Output of a DFT surrogate for possibly hypothetical materials (not calculations):

With ML-r2SCAN+rVV10, we obtain for sodium pentasulfide [P2₁2₁2₁] (at a temperature of 300 K) an isotopically pure lattice thermal conductivity of 0.59 W/(m K).
With ML-r2SCAN+U, we obtain for Mg₂Nb₂O₈V [C2/c] (at a temperature of 300 K) an isotopically pure lattice thermal conductivity of 6.6 W/(m K).